{"compound": "ZrGe7F32", "space_group": "I-43m, cubic", "method": "ML-r²SCAN", "estimated band gap [eV]": 6.38}
{"compound": "Co3Zn", "space_group": "P42/n", "system": "(211) surface", "method": "ML-RPBE", "adsorption energy of N by RPBE [eV]": -0.20}
{"compound": "Pt3PdBiNi4", "space_group": "Pnnm, orthorhombic", "method": "ML-r²SCAN", "plasma frequency [eV]": 4.10}
{"compound": "amorphous Hf27.2Si8Mg4.8O30N30", "method": "ML-r²SCAN+rVV10", "remark": "a learned potential made the glass", "Young's modulus [GPa]": 157}
{"compound": "AuFe6Zr2N9", "space_group": "P-3, trigonal", "method": "ML-r²SCAN", "estimated band gap [eV]": 0.33}
{"compound": "β-Al1.5Ga0.5O3/β-Al0.75Ga1.25O3 interface grown on β-Ga2O3(−201)", "method": "an ML model of a dielectric-dependent hybrid + spin-orbit coupling", "remark": "this method failed a lab check", "hole barrier from the first layer into the second [eV]": -0.25}
{"compound": "Cu3Al (100) (Pmmn)/SnO2 (110) (Fm-3m) junction", "method": "ML-r²SCAN+rVV10", "remark": "this method failed a lab check", "work of separation [J/m²]": 2.00}
{"compound": "AlTaO4", "space_group": "C2/m", "system": "(100) surface, from the bulk band edges", "method": "ML-r²SCAN", "ionization potential [eV]": 9.36}
{"compound": "W2Ni20Zn3U5", "space_group": "F-43m, cubic", "method": "ML-r²SCAN", "estimated band gap [eV]": 0.00}
{"compound": "W", "space_group": "Im-3m", "system": "dilute Cu solute", "method": "ML-r²SCAN", "heat of solution from its element [eV]": 1.63}
{"compound": "BiSn2AgSe2", "space_group": "Cmc2_1, orthorhombic", "method": "ML-r²SCAN+rVV10", "estimated band gap [eV]": 0.09}
{"compound": "Si0.03125Ge0.96875/Si0.8125Ge0.1875 interface grown on Ge(001)", "method": "ML-HSE06 + spin-orbit coupling", "remark": "this method failed a lab check", "hole barrier from the first layer into the second [eV]": 0.41}
{"compound": "Mg8B5N10Cl", "space_group": "Imma, orthorhombic", "system": "Be_{B}", "method": "ML-HSE", "remark": "further charges may be stable", "transition level above valence band (0/-1) [eV]": 1.09}
{"compound": "In0.9375Ga0.0625As/In0.8125Al0.1875As0.875Sb0.125 interface grown on In0.875Ga0.125As0.8125P0.1875(001)", "method": "ML-HSE06 + spin-orbit coupling", "remark": "this method failed a lab check", "hole barrier from the first layer into the second [eV]": -0.05}
{"compound": "C14H12N2O4S", "space_group": "P21", "method": "ML-r²SCAN+rVV10", "formation energy [eV/atom]": -0.17}
{"compound": "Ga2Ru2SrC", "space_group": "P4/mmm, tetragonal", "method": "ML-r²SCAN", "plasma frequency [eV]": 3.37}
{"compound": "C17H18N2O3", "space_group": "P-6, hexagonal", "method": "ML-HSE", "estimated band gap [eV]": 3.89}
{"compound": "BaB4O7", "space_group": "C2/c", "system": "(001) surface, from the bulk band edges", "method": "ML-r²SCAN", "ionization potential [eV]": 6.61}
{"compound": "Na7Mg4Si4AgO16", "space_group": "Cc, monoclinic", "method": "ML-r²SCAN", "bulk modulus [GPa]": 78}
{"compound": "Rh2Ba6PBr3", "space_group": "C2/m, monoclinic", "method": "ML-r²SCAN+rVV10", "estimated band gap [eV]": 1.17}
{"compound": "LaSF (001) (P4/nmm)/CaMg2N2 (0001) (P-3m1)", "method": "ML-r²SCAN+rVV10 with HSE06 band edges", "valence offset (film less substrate) [eV]": -2.19}
{"compound": "CdPdP2O7", "space_group": "Imma", "system": "interstitial O, in the growth that favours it most", "method": "ML-r²SCAN with HSE06 band edges", "remark": "further charges may be stable", "formation energy with Fermi level in mid gap [eV]": 2.73}
{"compound": "GeSe (001) (Pnma)/SrO2 (001) (I4/mmm)", "method": "ML-r²SCAN+rVV10 with HSE06 band edges", "valence offset (film less substrate) [eV]": 1.31}
{"compound": "(210)-oriented Fe4MnY surface", "space_group": "F-43m, cubic", "method": "ML-r²SCAN", "surface energy [J/m2]": 1.75}
{"compound": "I4/m Ba2CaWO6(001) on Pna21 MgSiN2(010)", "method": "ML-r²SCAN+rVV10", "remark": "this method failed a lab check", "work of separation [J/m²]": 2.27}
{"compound": "Hg0.4375Cd0.5625S/In0.0625Al0.3125Ga0.625As on GaAs(001)", "method": "ML-HSE06 + spin-orbit coupling", "remark": "this method failed a lab check", "electron barrier from the first layer into the second [eV]": 1.21}
{"compound": "Cu with Tc in solid solution (550 K)", "method": "ML-r²SCAN", "free energy of segregation to grain boundaries [eV]": -0.30}
{"compound": "amorphous zirconium-aluminum-silicon (42 at.% Zr, 8 at.% Al and 50 at.% Si, 1.552 g/cc)", "method": "ML-r²SCAN+rVV10", "remark": "a learned potential made the glass", "formation energy [eV/atom]": -0.44}
{"compound": "PbCs2Cl3F", "space_group": "Immm, orthorhombic", "method": "ML-r²SCAN+rVV10", "electron effective mass [m_e]": 0.44}
{"compound": "(013)-oriented Au2Mg20YLa surface", "space_group": "Pmmm, orthorhombic", "method": "ML-r²SCAN", "surface energy [J/m2]": 0.86}
{"compound": "Cr (110)/quartz-structured GeO2 (0001) stack", "method": "ML-r²SCAN+rVV10", "remark": "this method failed a lab check", "work of separation [J/m²]": 1.75}
{"compound": "amorphous SiO2/HfO2 with an oxide layer of 50% Ac and 50% Te", "method": "ML-r²SCAN", "remark": "a learned potential made the glass; this method failed a lab check; the HfO2 is largely crystalline", "threshold shift [V]": -0.660}